# Estimates from a network trained on simulations for known or invented materials (not first-principles results)

We ran ML-DFT-r2SCAN on a (10-1)-oriented Bi₄MoO₁₂Te surface in P2₁ and found that its ionization energy is 6.29 eV. When a (0001)-oriented ILuO₆Pb surface in P312 is calculated with ML-r2SCAN+rVV10, the ionization energy is 5.84 eV. We ran ML-r2SCAN+rVV10 on a (001)-oriented Be₃HgMg₇Te₁₁ surface in C2 and found that its ionization energy is 5.81 eV. When a (001)-oriented AmO₄Rb₃ surface in P2/c is calculated with ML-r2SCAN+U, the ionization energy is 1.87 eV. When a (21-30)-oriented BiCsO₃ surface in P6₃22 is calculated with ML-DFT-r2SCAN, the ionization energy is 5.12 eV. We ran ML-DFT-r2SCAN on a (113)-oriented AgC₂Na surface in P4/mmm and found that its ionization energy is 4.77 eV. We ran ML-DFT-r2SCAN on a (110)-oriented BiMoO₄ surface in P4₂/m and found that its ionization energy is 4.18 eV. We ran ML-r2SCAN+rVV10 on the (001) surface of Ba3GeI2 in Fddd and found that its ionization energy is 2.48 eV.